1. orthorhombic CuIr3Zr4 [Pmmm]: ML-r2SCAN λ_dip (reflectance) 434 nm
2. monoclinic WTiYO6 [C2/c]: ML-r2SCAN bulk modulus −V(∂P/∂V) 158 GPa
3. monoclinic HfAg2RbCsSe4 [P2]: ML-r2SCAN+rVV10 shifted to the HSE06 gap RI at 589 nm (along c) 2.39
4. orthorhombic Sn2Ge2SbSe5 [Immm]: ML-r2SCAN+rVV10 optical absorption per unit volume of a small spherical particle in water between 400 and 700 nm 8.09 μm²/μm³
5. orthorhombic V2Ti2BeCdO8 [Cmc2_1]: ML-r2SCAN+U largest site-resolved magnetic moment 2.02 μ_B
6. Sr3Mo2O7 [Immm]: ML-r2SCAN+U energy of the lowest non-ferromagnetic order relative to the ferromagnetic state -105 meV per magnetic atom
7. cubic LuGe3 [Pm-3m]: ML-r2SCAN ε″ (interband, 0.75 eV) 52
8. orthorhombic CrSbAs4O9 [Ibam]: ML-r2SCAN+U crystallographic density Dx 4.37 g/cm³